Estimated by a model fitted to DFT

Fm-3m HoS(100) on P6/mmm NbB2(11-20) | estimated r2SCAN+rVV10 | work of separation 2.05 J/m²
C2/m TaTe2(20-1) on P4/mmm TiAl(001) | estimated r2SCAN+rVV10 | work of separation 2.12 J/m²
ZrGe2(010) [Cmcm] on top of ZnGeAs2(100) [I-42d] | estimated r2SCAN+rVV10 (remark: this method failed a lab check: work of separation) | work of separation 1.62 J/m²
Ag2F(01-11) [P-3m1] on top of ZnTe(110) [F-43m] | estimated r2SCAN+rVV10 (remark: this method failed a lab check: work of separation) | work of separation 0.89 J/m²
Na(100) [Im-3m] on top of BaO2(001) [I4/mmm] | estimated r2SCAN+rVV10 (remark: this method failed a lab check: work of separation) | work of separation 0.52 J/m²
Fd-3m TiW(111) [bcc (111)] on P63/mmc YSF(0001) | estimated r2SCAN+rVV10 (remark: this method failed a lab check: work of separation) | work of separation 1.59 J/m²
CaAl4O7(100) [C2/c] on top of MgF2(101) [P4_2/mnm] | estimated r2SCAN+rVV10 | work of separation 0.98 J/m²
Cmcm Fe3Al2Si4(010) on Fm-3m ThN(100) | estimated r2SCAN+rVV10 | work of separation 2.04 J/m²
In(101) [I4/mmm] on top of Rh(100) [Fm-3m] | estimated r2SCAN+rVV10 | work of separation 3.55 J/m²
MoGe2(100) [Pnma] on top of BiSe2(10-1) [C2/m] | estimated r2SCAN+rVV10 (remark: this method failed a lab check: work of separation) | work of separation 1.61 J/m²
LiPd(0001) [P-6m2] on top of MgBr2(0001) [P-3m1] | estimated r2SCAN+rVV10 (remark: this method failed a lab check: work of separation) | work of separation 0.37 J/m²
LaCuO3(01-12) [R-3c] on top of CrO2(101) [P4_2/mnm] | estimated r2SCAN+rVV10 | work of separation 3.52 J/m²
CaSnO3(10-14) [R-3] on top of BiInO3(100) [Pna2_1] | estimated r2SCAN+rVV10 | work of separation 1.88 J/m²
NiTe2(0001) [P-3m1] on top of LaPb3(111) [Pm-3m] | estimated r2SCAN+rVV10 | work of separation 1.01 J/m²
ZrTe2(0001) [P-3m1] on top of TaSb2(10-1) [C2/m] | estimated r2SCAN+rVV10 | work of separation 0.33 J/m²
Fd-3m ZnAl2O4(111) on Pnna SnWO4(010) | estimated r2SCAN+rVV10 | work of separation 2.38 J/m²
Ta2B(001) [I4/mcm] on top of ZrIr3(100) [Pm-3m] | estimated r2SCAN+rVV10 | work of separation 6.86 J/m²
Ti9Se2(100) [Pbam] on top of Sr2NI(0001) [R-3m] | estimated r2SCAN+rVV10 (remark: this method failed a lab check: work of separation) | work of separation 0.75 J/m²
ThRh3(110) [Pm-3m] on top of LaPb3(110) [Pm-3m] | estimated r2SCAN+rVV10 | work of separation 3.18 J/m²
P63/mmc Os(0001) on Fm-3m Co2FeAl(111) | estimated r2SCAN+rVV10 | work of separation 4.82 J/m²
MoC(11-20) [P-6m2] on top of Bi2Al4O9(010) [Pbam] | estimated r2SCAN+rVV10 (remark: this method failed a lab check: work of separation) | work of separation 1.19 J/m²
PdTe2(0001) [P-3m1] on top of RuO2(110) [P4_2/mnm] | estimated r2SCAN+rVV10 | work of separation 0.89 J/m²
HfMo2(100) [Fd-3m] on top of V3Sn(100) [Pm-3n] | estimated r2SCAN+rVV10 | work of separation 4.7 J/m²
B13C2(0001) [R-3m] on top of MgO2H2(0001) [P-3m1] | estimated r2SCAN+rVV10 (remark: this method failed a lab check: work of separation) | work of separation 0.4 J/m²